film of ZrSi2(021) on BaCu2O2(001) by ML-r2SCAN+rVV10 with HSE06 band edges (remark: this method failed a lab check) -> electron barrier 0.87 eV
film of Y4C5(100) on SiSe2(010) by ML-r2SCAN+rVV10 with HSE06 band edges (remark: this method failed a lab check) -> electron barrier 0.78 eV
film of Pd(110) on BaSrTi2O6(110) [perovskite (100)] by ML-r2SCAN+rVV10 with HSE06 band edges (remark: this method failed a lab check) -> electron barrier 0.60 eV
film of β-W(100) on BaB2O4(11-20) by ML-r2SCAN+rVV10 with HSE06 band edges (remark: this method failed a lab check) -> electron barrier 1.96 eV
film of FeAl6(100) on BiF3(100) by ML-r2SCAN+rVV10 with HSE06 band edges (remark: this method failed a lab check) -> electron barrier 1.42 eV
film of LaRu2(100) on SrBiO3(011) by ML-r2SCAN+rVV10 with HSE06 band edges (remark: this method failed a lab check) -> electron barrier -0.18 eV
film of SrNbO3(100) on ZrS3(001) by ML-r2SCAN+rVV10 with HSE06 band edges (remark: this method failed a lab check) -> electron barrier 0.19 eV
film of In(110) on Ba2ZrS4(001) by ML-r2SCAN+rVV10 with HSE06 band edges (remark: this method failed a lab check) -> electron barrier -0.45 eV
C2/m Nb2Se(001) on P-3m1 La2O3(01-11) by ML-r2SCAN+rVV10 with HSE06 band edges (remark: this method failed a lab check) -> electron barrier 1.86 eV
film of Cu3Al(001) on cubic CdS(110) by ML-r2SCAN+rVV10 with HSE06 band edges (remark: this method failed a lab check) -> electron barrier 0.12 eV
film of AuZn(110) on BaSnO3(100) by ML-r2SCAN+rVV10 with HSE06 band edges (remark: this method failed a lab check) -> electron barrier -0.19 eV
film of TiAl(001) on SrN2O6(100) by ML-r2SCAN+rVV10 with HSE06 band edges (remark: this method failed a lab check) -> electron barrier 0.95 eV
film of Ni3Sn4(100) on RbTbSe2(10-14) by ML-r2SCAN+rVV10 with HSE06 band edges (remark: this method failed a lab check; 4f levels left out) -> electron barrier 0.90 eV
film of In(101) on BP(110) by ML-r2SCAN+rVV10 with HSE06 band edges (remark: this method failed a lab check) -> electron barrier 1.38 eV
film of LiTl(100) on Ag2ZnSiS4(010) by ML-r2SCAN+rVV10 with HSE06 band edges (remark: this method failed a lab check) -> electron barrier 0.78 eV
P63/mmc V2AlC(0001) on Cmcm Al2TiO5(011) by ML-r2SCAN+rVV10 with HSE06 band edges (remark: this method failed a lab check) -> electron barrier 0.59 eV
film of LaMg3(100) on ZnCl2(110), coincidence cell 3 by ML-r2SCAN+rVV10 with HSE06 band edges (remark: this method failed a lab check) -> electron barrier 0.91 eV
film of PtGe(001) on ferroelectric orthorhombic HfO2(100) by ML-r2SCAN+rVV10 with HSE06 band edges (remark: this method failed a lab check) -> electron barrier 1.78 eV
P63/mcm Hf5Ge3(0001) on P3121 GeO2(10-10), fit 2 by ML-r2SCAN+rVV10 with HSE06 band edges (remark: this method failed a lab check) -> electron barrier 0.63 eV
film of Ni3Se2(11-20) on Ca3SnO(110) by ML-r2SCAN+rVV10 with HSE06 band edges (remark: this method failed a lab check) -> electron barrier 0.73 eV
film of TaTe4(100) on B6P(10-11) by ML-r2SCAN+rVV10 with HSE06 band edges (remark: this method failed a lab check) -> electron barrier 1.35 eV
film of Cu(111) on trigonal SiO2(10-10) by ML-r2SCAN+rVV10 with HSE06 band edges (remark: this method failed a lab check) -> electron barrier 3.89 eV
film of Ti2AlN(0001) on orthorhombic AlAsO4(011) by ML-r2SCAN+rVV10 with HSE06 band edges (remark: this method failed a lab check) -> electron barrier 1.08 eV
film of HoHg(110) on ZnGa2Se4(100) by ML-r2SCAN+rVV10 with HSE06 band edges (remark: this method failed a lab check; 4f levels left out) -> electron barrier 0.85 eV